Predictions of a model fitted to DFT for known or invented materials (not calculations)

Q: What does ML-r2SCAN+rVV10 give for amorphous Hf57Al26Ba17 oxynitride with 28% N (remark: a learned potential made the glass)?
A: The gravimetric density is 7.34 g/cm³.

Task: estimate the ML-DFT-r2SCAN result for Ti2Se3O (space group R-3m, No. 166).
Answer: bulk modulus 38.1 GPa

Task: estimate the ML-r2SCAN with HSE06 band edges result for a Ca-on-Ge antisite in CaGe2O5 (space group Pbam, No. 55) (in the growth regime where the defect forms most readily) (remark: further charges may be stable).
Answer: defect formation energy with EF halfway between the VBM and CBM 4.41 eV

Task: estimate the ML-r2SCAN with HSE06's shift result for a-Al2O3-SiO2-HfO2 (29.9 mol% Al2O3 and 23.4 mol% HfO2, balance SiO2) (remark: a learned potential made the glass; this method failed a lab check).
Answer: estimated optical band gap Eg from the Tauc plot 6.13 eV